Learned estimates of DFT results for possibly hypothetical materials

AlxGa1−xAs (x = 0.75)/ZnxMg1−xSe (x = 0.875) heterojunction, coherently strained to (001)-oriented GaAs; ML-HSE06 with spin–orbit coupling (remark: this method failed a lab check); CBM of Zn0.875Mg0.125Se relative to Al0.75Ga0.25As: -0.25 eV